Surrogate-model predictions

Pt, Ga substituting Pt and migrating via a Pt vacancy, fcc / ML-estimated r2SCAN / energy barrier for diffusion (excluding formation) 1.25 eV
Al2O3 (R-3c), tellurium hopping via vacancies, corundum, on O's site, paired with a vacancy of O, charge 0 / ML-r2SCAN / hopping barrier for long-range diffusion 5 eV
ZrSiO4, C on the O site paired with a O vacancy carrying total charge -2, zircon-type / estimated r2SCAN / diffusion barrier 3.85 eV
AlN, Ba substituting Al and migrating via a Al vacancy carrying total charge -4, wurtzite / ML-r2SCAN / migration barrier 3.09 eV
4H-SiC, vacancy-mediated N_C (V_C partner) in charge state +1 / ML-predicted r2SCAN / energy barrier for diffusion (excluding formation) 4.03 eV
WSe2 (P63/mmc), 0 state of Pd interstitial, bulk 2H / ML-r2SCAN / kinetic barrier to long-range diffusion 1.07 eV
Ge, Sn(i)^+1, diamond-cubic / estimated r2SCAN / migration barrier 1.01 eV
SiO2 (P3221), vanadium migration by the interstitial mechanism, α-quartz, charge 0 / estimated DFT-r2SCAN / migration barrier 0.88 eV
CdTe (F-43m), vacancy-mediated O_Te (V_Te partner) with charge +4, zinc-blende / ML-predicted r2SCAN / migration barrier 1.08 eV
LiTaO3 (R3c), In(i), q = +3, rhombohedral / ML-estimated r2SCAN / migration barrier 2.11 eV
Co, Se_Co + V_Co complex, hcp / ML-estimated r2SCAN / migration barrier 0.85 eV
zinc-blende BAs, Ru_int with charge +4 / ML-predicted HSE06 / migration energy 2.98 eV
BN, mobile interstitial Se, q = 0, hexagonal / ML-HSE06 / migration barrier 0.17 eV
zinc-blende ZnS, Ru(i)^0 / ML-estimated r2SCAN / hopping barrier for long-range diffusion 1 eV
ZrO2 (P21/c), migration of interstitial Cr, monoclinic, charge +6 / estimated r2SCAN / migration energy 2.05 eV
SnO (P4/nmm), +1 state of As in interstitial configuration, tetragonal / ML-r2SCAN / migration barrier 0.79 eV
YF3 (Pnma), +2 state of interstitially diffusing Ta, orthorhombic / estimated r2SCAN / energy barrier for diffusion (excluding formation) 1.79 eV
In2O3, C_O bound to a nearest-neighbour O vacancy [0], bixbyite / estimated r2SCAN / migration energy 1.99 eV
Cu2O (Pn-3m), Hf_int^+2, cuprite / ML-estimated r2SCAN / migration enthalpy 0.96 eV
Si2N2O, Co_int in charge state +3, orthorhombic / ML-predicted HSE06 / migration barrier 0.7 eV
rutile TiO2, Cr on interstitial sites with charge +6 / surrogate HSE06 / migration barrier 1.03 eV
rutile SnO2, Mo_int with charge +1 / surrogate r2SCAN / migration barrier 0.99 eV
Ni (Fm-3m), Ru_Ni–V_Ni pair, fcc / ML-predicted r2SCAN / long-range migration barrier 1.36 eV
monoclinic HfO2, interstitial B with charge -1 / ML-predicted r2SCAN / kinetic barrier to long-range diffusion 1.92 eV